Estimated by a model fitted to DFT

Formula  Functional  Remark  Work of separation per unit area [J/m2]
film of Pm-3m LaMg (110) on Fd-3m LaRu2 (100)  estimated r²SCAN+rVV10  -  2.66
film of Cmcm NiB (010) on Fm-3m SnF3 (100)  estimated r²SCAN+rVV10  this method failed a lab check: work of separation  0.48